Surrogate-model predictions

Calculations on the complex formed by Zn-site Fe and Zn-site Sr in ZnO (zinc oxide) with ML-predicted HSE yield a pairing energy for Fermi level in the middle of the gap (energy cost of separating the pair) of 0.14 eV.
Calculations on Al on Hf's site next to Te on O's site in monoclinic HfO2 (space group P21/c) with estimated HSE yield a pairing energy for neutral pair from neutral constituents (energy cost of separating the pair) of 3.03 eV.
Calculations on the complex formed by O-site I and an O self-interstitial in quartz (SiO2) (space group P3221) with ML-estimated HSE yield a pairing energy for (I_O–O_i)[1+] formed from I_O[1+] + O_i[0] (energy cost of separating the pair) of 2.3 eV.
With ML-predicted HSE, we obtain for interstitial C next to interstitial Cr in wurtzite AlN (space group P63mc) a pairing energy for neutral pair from neutral constituents (energy cost of separating the pair) of 2.95 eV.
With ML-HSE, we obtain for the complex formed by In-site Be and vanadium in an interstitial position in bixbyite In2O3 (space group Ia-3) a pairing energy for Fermi level at the host's own trapped hole's level (energy cost of separating the pair) of 0.76 eV.
Calculations on the complex formed by Hf-site Sc and an O self-interstitial in monoclinic ordered Hf0.5Zr0.5O2 (space group Pc) (ordered alloy phase) with surrogate HSE yield a pairing energy for (Sc_Hf–O_i)[2+] formed from Sc_Hf[0] + O_i[2+] (energy cost of separating the pair) of 0.73 eV.
Calculations on the complex formed by O-site As and Zr-site La in monoclinic ZrO2 (space group P21/c) with surrogate HSE yield a pairing energy for (As_O–La_Zr)[0] formed from As_O[1+] + La_Zr[1−] (energy cost of separating the pair) of 0.73 eV.
With ML-HSE, we obtain for the complex formed by Si-site Ge and Si-site I in 4H-SiC a pairing energy for (Ge_Si–I_Si)[2+] formed from Ge_Si[0] + I_Si[2+] (energy cost of separating the pair) of -0.07 eV.
With surrogate HSE, we obtain for the complex formed by a substitutional B atom and vanadium in an interstitial position in Ge a pairing energy for (B_Ge–vanadium_i)[0] formed from B_Ge[1−] + vanadium_i[1+] (energy cost of separating the pair) of 0.45 eV.
With surrogate HSE, we obtain for the complex formed by Ge-site Li and Ge-site Mg in tetragonal GeO2 a pairing energy for (Li_Ge–Mg_Ge)[5−] formed from Li_Ge[3−] + Mg_Ge[2−] (energy cost of separating the pair) of -2.28 eV.
With ML-predicted HSE, we obtain for the complex formed by Be-site La and Cu in an interstitial position in wurtzite BeO (space group P63mc) a pairing energy for (La_Be–Cu_i)[2+] formed from La_Be[1+] + Cu_i[1+] (energy cost of separating the pair) of -0.3 eV.
With ML-estimated HSE, we obtain for Ca on Al's site next to P on Al's site in theta-Al2O3 (space group C2/m) a pairing energy for neutral pair from neutral constituents (energy cost of separating the pair) of 4.06 eV.